Estimates from a network trained on simulations

Calculations on Ru(0001) on KTaO3(110) (cubic perovskite structure) with ML-r2SCAN+rVV10 yield an interfacial distance of 1.6 Å. Calculations on As2CaO8Zr [I-4m2, no. 119] with ML-DFT-r2SCAN yield a m_h* (DOS) of 5 m₀.